Estimates, from a fitted model

# ML-estimated Debye temperature [K]; ML-estimated rigidity [gigapascals]
Li<sub>0.88</sub>Nb<sub>3</sub>O<sub>0.8</sub>N<sub>3.2</sub> is 464 125
Mo5P1.03B1.97 is 498 135
NdIrGe<sub>3</sub> (neodymium iridium germanide) (I4mm, No. 107) is 294 51
MnCd<sub>6</sub>Si<sub>4</sub> (manganese cadmium silicide) is 248 31.6
P63/mmc Ti3Al0.52Ga0.48 is 465 58
Pd<sub>3</sub>Sb<sub>2</sub> (palladium antimonide) is 198 25.9
Sr<sub>3</sub>Ce<sub>2</sub>Ga<sub>12</sub>Sb<sub>6</sub>Pd<sub>3</sub> is 234 32.0
SrClO<sub>3</sub> is 296 17.8
Lu<sub>2</sub>(CuNi)<sub>5</sub> intermetallic is 328 57
HfAsFe is 321 80
Te<sub>0.95</sub>Sb<sub>0.05</sub> is 149 13.9
S<sub>5</sub>Cu<sub>2.33</sub>P<sub>0.67</sub> (I4/mcm, No. 140) is 279 20.0
CuAg<sub>2</sub>O<sub>2</sub> (copper silver oxide) is 196 17.3
EuMnSn intermetallic is 219 30.1
EuNi<sub>2</sub>Si<sub>2</sub> (europium nickel silicide) is 328 57
K<sub>1.6</sub>Rb<sub>0.4</sub>Cd<sub>2</sub>O<sub>3</sub> (potassium rubidium cadmium oxide) is 269 22.6